Estimates for ideal, clean interfaces

1. Nb3Si2(100) [P4/mbm] covered by ErMg(111) [Pm-3m]: ML-estimated r2SCAN+rVV10 work of interfacial separation 3.12 J/m²
2. Nb3B4(001) [Immm] covered by Pt2Si(112) [I4/mmm]: ML-estimated r2SCAN+rVV10 work of interfacial separation 3.82 J/m²
3. SrZn2P2(0001) [P-3m1] covered by HfGeO4(001) [I41/a]: ML-estimated r2SCAN+rVV10 work of interfacial separation 0.91 J/m²
4. Sc(0001) deposited on Pd2Si(11−21): ML-estimated r2SCAN+rVV10 (remark: this method has passed no lab check, and failed one on pairs that react) work of separation (WoS) 3.73 J/m²